ML estimates for materials that may not exist (not calculations)

ML-r2SCAN+rVV10 run on CsF(100) [Fm-3m]/ScNbO4(110) [P2/c] stack (remark: this method failed a lab check) finished: work of separation = 0.71 J/m²
ML-r2SCAN+rVV10 run on LaZn5(10-10) [P6/mmm]/BaTiO3(100) [P4mm] stack (remark: this method failed a lab check) finished: work of separation = 2.09 J/m²
ML-r2SCAN+rVV10 run on Fm-3m HoAs(100) on Cmcm NaAlF4(010) (remark: this method failed a lab check) finished: work of separation = 0.35 J/m²
ML-r2SCAN+rVV10 run on La2SiO5(100) [P21/c]/Ca2GeO4(100) [Pnma] stack (remark: this method failed a lab check) finished: work of separation = 1.47 J/m²
ML-r2SCAN+rVV10 run on R-3m SmSI(0001) on Pbca PdS2(001) (remark: this method failed a lab check) finished: work of separation = 0.24 J/m²
ML-r2SCAN+rVV10 run on Pm-3m ScF3(110) on I4/mmm PbF4(001) (remark: this method failed a lab check) finished: work of separation = 0.78 J/m²
ML-r2SCAN+rVV10 run on TiRe(110) [Pm-3m]/AgGaS2(110) [I-42d] stack (remark: this method failed a lab check) finished: work of separation = 2.69 J/m²
ML-r2SCAN+rVV10 run on FeSn2(110) [I4/mcm]/Ba3GeO(010) [Pnma] stack (remark: this method failed a lab check) finished: work of separation = 1.21 J/m²
ML-r2SCAN+rVV10 run on NbSe2(0001) [P63/mmc]/HfO2(100) [Pca21] stack (remark: this method failed a lab check) finished: work of separation = 0.42 J/m²
ML-r2SCAN+rVV10 run on PdP2O6(010) [Pmna]/CuInTe2(110) [I-42d] stack (remark: this method failed a lab check) finished: work of separation = 0.55 J/m²
ML-r2SCAN+rVV10 run on P-6m2 MoP(10-10) on Pnma Sr2Sn(001) (remark: this method failed a lab check) finished: work of separation = 1.58 J/m²
ML-r2SCAN+rVV10 run on Sb2Te3(0001) [R-3m]/LiCl(100) [Fm-3m] stack (remark: this method failed a lab check) finished: work of separation = 0.21 J/m²